Predictions of a model fitted to DFT for real and hypothetical materials (not calculations):

Formula	Symmetry	Method	Remark	Predicted energy band gap [eV]
Na2Mg2Se3	C2/m	ML-r2SCAN	-	2.59
monoclinic MnPb2SrBr8	P2/m	ML-r²SCAN+U+rVV10	-	3.28
orthorhombic CuAl2S	Cmcm	ML-r2SCAN	-	0.00
orthorhombic Fe13Be2TiC3	Pnma	ML-r2SCAN	-	0.00
orthorhombic MgCs3I6	Pca21	ML-r²SCAN+U+rVV10	-	0.90
monoclinic Ca3Se2Ge4O14	C2/c	ML-r²SCAN+U	-	3.34
cubic NpKO3	Pn-3	ML-r2SCAN	-	0.71
Y3RuGa3Ge2	P-62m	ML-PBEsol	-	0.00
monoclinic Pr3Cd9Cu2Te15Au2O4	P21/m	ML-r2SCAN	4f levels left out	0.00
orthorhombic Sn16CoGa4H	Ama2	ML-r2SCAN	-	0.00
Ca2VO3(AsO4)	C2/c	ML-r2SCAN	-	3.85
La6ZnGa3	P21/m	ML-r2SCAN	-	0.00
KNaIn10IrC	R-3	ML-rev-vdW-DF2	-	0.00
monoclinic Nb3U2ScGe3	C2/m	ML-r2SCAN	-	0.00
cubic Ti3SiB	Pm-3m	ML-r²SCAN+rVV10	-	0.00
orthorhombic Ti4GaN3	P222	ML-r2SCAN	-	0.00